# Surrogate-model predictions for materials that may not exist (not calculations)

With ML-HSE06 with spin–orbit coupling, we obtain for the Al0.625Ga0.375As0.5Sb0.5/In0.25Al0.25Ga0.5As0.6875Sb0.3125 heterojunction on a (001) In0.5Al0.5As0.625Sb0.375 substrate (remark: this method failed a lab check) a CBO (In0.25Al0.25Ga0.5As0.6875Sb0.3125 − Al0.625Ga0.375As0.5Sb0.5) of -0.55 eV. With ML-HSE06 with spin–orbit coupling, we obtain for the ZnMgSe (18.75% Zn)/InPSb (31.25% Sb) heterojunction on a (001) InAs0.375P0.625 substrate (remark: this method failed a lab check) a CBO (InP0.6875Sb0.3125 − Zn0.1875Mg0.8125Se) of -0.75 eV. Calculations on the In0.125Ga0.875As0.5P0.5/GaAsSb (25% Sb) heterojunction on a (001) GaP substrate with ML-HSE06 with spin–orbit coupling (remark: this method failed a lab check) yield a CBO (GaAs0.75Sb0.25 − In0.125Ga0.875As0.5P0.5) of -0.17 eV. With ML-HSE06 with spin–orbit coupling, we obtain for the ZnCdSe (43.75% Zn)/AlGaSb (37.5% Al) heterojunction on a (001) ZnS0.25Te0.75 substrate (remark: this method failed a lab check) a CBO (Al0.375Ga0.625Sb − Zn0.4375Cd0.5625Se) of 0.82 eV. With ML-HSE06 with spin–orbit coupling, we obtain for the AlGaAs (81.25% Al)/InGaP (12.5% In) heterojunction on a (001) GaAs substrate (remark: this method failed a lab check) a CBO (In0.125Ga0.875P − Al0.8125Ga0.1875As) of -0.06 eV. Calculations on the CdSe/InGaAs (62.5% In) heterojunction on a (001) GaAs substrate with ML-HSE06 with spin–orbit coupling (remark: this method failed a lab check) yield a CBO (In0.625Ga0.375As − CdSe) of 0.11 eV. With ML-HSE06 with spin–orbit coupling, we obtain for the Al0.125Ga0.875P0.625Sb0.375/GaAsP (18.75% P) heterojunction on a (001) GaAs substrate (remark: this method failed a lab check) a CBO (GaAs0.8125P0.1875 − Al0.125Ga0.875P0.625Sb0.375) of -0.23 eV. With ML-HSE06 with spin–orbit coupling, we obtain for the In0.1875Al0.3125Ga0.5N/GaN heterojunction on a (0001) In0.0625Ga0.9375N substrate (remark: this method failed a lab check) a CBO (GaN − In0.1875Al0.3125Ga0.5N) of 0.13 eV.